Estimates, from a fitted model

For each compound: ML-estimated bandgap [eV]; ML-estimated highest phonon frequency [cm-1]; ML-estimated Debye temperature [K]
Sc0.42Al0.58N is 4.30 791 746
TlSbP2S6 (P21, No. 4) is 2.35 568 190
CsPdI3 is 1.26 202 103
Lu1.9Nd0.1S4Cd is 2.55 334 235
CrTa0.97Nb0.03O4 is 2.86 876 535
SnO1.69Se0.31 is 2.46 673 380
Sr3SmNb3O12 is 4.18 850 431
OsAs0.4P0.6S (P21/c, No. 14) is 1.29 541 458
K6Ho21Se34Cl is 1.99 221 208
Zn0.15Al2Cd0.85S4 is 3.91 452 322
Fe0.9Ni0.1O is 1.82 515 461
Ge0.1MgP2Si0.9 is 2.19 495 434
Eu2Bi2O5 is 1.55 500 262
Al3SbP2 is 1.85 431 408
SiSe3Pb is 1.87 521 170
P12S9I8 is 2.22 594 157